Predictions of a model fitted to DFT for materials that may not exist (not calculations):

Q: What does ML-r2SCAN give for SrZn₇O₈ [P3m1, #156] (temperature: 300)?
A: The mean κ_lat at 300 K with no phonon–isotope scattering (r2SCAN phonon BTE) is 8.1 W/(m·K).

Q: What does ML-r2SCAN with HSE06 band edges give for F on Se's site in Cu2TiSe3 [C2/m] (remark: further charges may be stable)?
A: The (0/+) charge transition level above the VBM is 0.68 eV.

Q: What does ML-r2SCAN with HSE06 band edges give for a film of PtIn₂ on Ge(111) (remark: this method failed a lab check)?
A: The Schottky barrier to the conduction band is 0.71 eV.

Task: estimate the ML-r2SCAN+rVV10 result for monolayer SnS2 on Ti2CCl2.
Answer: unrelaxed work of separation W_sep 0.23 J/m^2

Q: What does ML-r2SCAN+rVV10 give for the Ge–Ca antisite pair in CaGe₃Te₄ [R3m, #160] (charge: 0)?
A: The close anti-site pair energy is -0.10 eV.

Task: estimate the ML-HSE06 result for Al on Ca's site in CaAl2S4 [Fddd] (remark: further charges may be stable).
Answer: (0/+) charge transition level above the VBM 2.39 eV

Q: What does ML-r2SCAN+rVV10 give for the (210) surface of In2SbS [P4/mmm]?
A: The E_surf is 0.52 J/m^2.

Q: What does ML-r2SCAN+rVV10 with HSE06 band edges give for NdGa₂(0001) [P6/mmm] deposited on Y₃Al₅O₁₂(110) [Ia3̄d] (remark: this method failed a lab check; 4f levels left out)?
A: The Schottky barrier to the conduction band is 1.29 eV.

Task: estimate the ML-r2SCAN result for Zn3Rh2AgIn3 [P-62m].
Answer: ΔEf -0.23 eV atom⁻¹

Task: estimate the ML-r2SCAN+rVV10 result for Pd₇Se₄(100) [P2₁2₁2]/TaO₂(100) [P4₂/mnm] (remark: this method failed a lab check).
Answer: W_sep 1.27 J/m^2

Task: estimate the ML-HSE06 result for Te on V's site in Hf2ScVCd6As4O20 [P-1] (remark: further charges may be stable).
Answer: (0/+) charge transition level above the VBM 2.07 eV

Q: What does ML-r2SCAN give for the In–Pd antisite pair in Sc₃InCu₂Pd₇ [Cm, #8] (charge: 0)?
A: The close anti-site pair energy is 0.67 eV.

Q: What does ML-r2SCAN give for (H₃O)BePO₄ [Pna2₁, #33] (temperature: 300)?
A: The mean κ_lat at 300 K with no phonon–isotope scattering (r2SCAN phonon BTE) is 3.4 W/(m·K).

Task: estimate the ML-r2SCAN+U result for a neutral Nb vacancy in NbAs3O8 [Cm] (Nb-rich).
Answer: defect formation energy 13.33 eV

Q: What does ML-r2SCAN+rVV10 with HSE06 band edges give for ZrSi₂(001) [Cmcm] deposited on InSe(0001) [P6₃/mmc] (remark: this method failed a lab check)?
A: The Schottky barrier to the conduction band is -0.15 eV.

Task: estimate the ML-HSE06 result for a missing O atom (V(O)) in SrHf₂O₂N₂ [R3c, #161] (remark: further charges may be stable).
Answer: (0/+) charge transition level above the VBM 2.32 eV